* Ti₂InN(0001) contact to CaF₂(111): ML-r2SCAN+rVV10 with HSE06 band edges (remark: this method failed a lab check) Φ_Bp 7.29 eV